Estimates, from a fitted model

For each compound: ML-estimated melting point [K]; ML-estimated thermal conductivity k [W/(m K)]; ML-estimated characteristic Debye temperature [K]; ML-estimated polycrystalline bulk modulus [gigapascals]; ML-estimated shear modulus [GPa]
MnSiTe 1156, 6.3, 247, 39.1, 25.8
DyV<sub>2</sub> 1480, 8.2, 199, 83, 22.6
RbGeAsO5 [Pna21] 1272, 2.37, 392, 66, 38.6
Ga<sub>2</sub>Pd<sub>3</sub>Se<sub>2</sub> 1023, 8.7, 211, 87, 28.5
CaFe<sub>2</sub> 1293, 15.1, 329, 78, 36.7
AuBr<sub>4</sub>Cu 498, 0.92, 120, 13.7, 6.7
Cl<sub>16</sub>Cs<sub>10</sub>Hg<sub>3</sub> 718, 0.411, 105, 12.6, 4.99
Rb2SI6 719, 0.57, 113, 13.5, 6.4
GdLa 1297, 9.1, 154, 31.6, 17.5
La<sub>2</sub>Rb 842, 7.0, 113, 12.0, 6.0
OPY 1926, 4.70, 430, 113, 58
AsRhSi 1470, 10.6, 408, 160, 87
H<sub>10</sub>C<sub>18</sub>Se<sub>4</sub>NO<sub>6</sub>F<sub>3</sub> 526, 2.07, 233, 12.3, 6.0
Fe<sub>0.4</sub>Co<sub>1.6</sub>O<sub>3</sub> 1656, 9.2, 531, 192, 75
BrCa<sub>4</sub>Cl<sub>2</sub>CsN<sub>2</sub> 1311, 1.51, 282, 42.2, 24.7
Ce<sub>3</sub>In<sub>7</sub> 1461, 7.4, 202, 63, 31.3
CeBe2 1468, 18.2, 341, 66, 37.5
As<sub>2</sub>Gd<sub>2</sub>S<sub>9</sub>SiTl<sub>2</sub> 1037, 0.59, 206, 31.8, 16.5
Dy<sub>4</sub>Ga<sub>12</sub>Mg 1243, 19.2, 296, 74, 44.1
HfSn<sub>3</sub> 1242, 26.0, 221, 84, 33.4
BaI8O5 616, 0.71, 129, 18.1, 8.2
Cl<sub>6</sub>MgSn<sub>2</sub> 541, 0.72, 185, 22.9, 10.1
Bi9Te2 657, 0.77, 132, 37.7, 15.2
AgCdH<sub>3</sub> 538, 7.1, 236, 41.5, 16.0